Estimates for ideal, clean interfaces

When Fd-3m LuRh2(110) on a Cmc2_1 Ge2ON2(110) substrate is calculated with ML-r²SCAN+rVV10 (remark: this method failed a lab check: work of separation), the work of separation is 2.82 J/m².